Surrogate-model predictions

Calculations on α-Nd₂S₃(101) covered by tetragonal Cs₂HgO₂(110) with ML-estimated r2SCAN+rVV10 yield a work of separation of 0.88 J/m².
Calculations on Al(111)/KBr(110) with ML-estimated r2SCAN+rVV10 (remark: this method failed a lab check: a work of adhesion's change between two substrates) yield a work of separation of 0.32 J/m².
With ML-estimated r2SCAN+rVV10, we obtain for orthorhombic CsCuO(110) covered by wurtz-stannite Cu₂ZnSiS₄(010) a work of separation of 0.3 J/m².
With ML-estimated r2SCAN+rVV10, we obtain for Au(111)/OsB₂(110) (remark: this method has passed no lab check, and failed one on pairs that react) a work of separation of 2.42 J/m².
Calculations on Cmcm VB(010) on Pm-3m Mg3NF3(100) with ML-estimated r2SCAN+rVV10 (remark: this method failed a lab check: work of separation) yield a work of separation of 3.23 J/m².
With ML-estimated r2SCAN+rVV10, we obtain for orthorhombic ScGe₂(021) covered by body-centered tetragonal In(101) a work of separation of 1.31 J/m².
With ML-estimated r2SCAN+rVV10, we obtain for cubic LaPt₂(100) covered by cubic MgAu(110) a work of separation of 2.32 J/m².
With ML-estimated r2SCAN+rVV10, we obtain for hexagonal BaNiO₃(11-20) covered by rhombohedral Ni₃C(01-12) (remark: this method failed a lab check: work of separation) a work of separation of 1.88 J/m².
Calculations on hexagonal WSe₂(0001) covered by tetragonal CuGaSe₂(101) with ML-estimated r2SCAN+rVV10 yield a work of separation of 0.22 J/m².
With ML-estimated r2SCAN+rVV10, we obtain for Pm-3m LuMg(111) on Fm-3m TaN(100) a work of separation of 2.4 J/m².
Calculations on P3221 SiO2(01-11) on Pnma BaBr2(100) with ML-estimated r2SCAN+rVV10 yield a work of separation of 1.02 J/m².
With ML-estimated r2SCAN+rVV10, we obtain for C15 MgCu₂(111) covered by hexagonal Re(0001) a work of separation of 4.22 J/m².